These calculated values have been blurred a little, so none is exact

Q: What does approximate r2SCAN give for the +4 state of Ge on interstitial sites in GaN (wurtzite) (remark: In r2SCAN a form with the displaced host atom further from the guest, or the host further rearranged, lies up to 0.5 eV below the lowest compact form)?
A: The migration barrier (within the (0 0 1) plane) is 1.16 eV.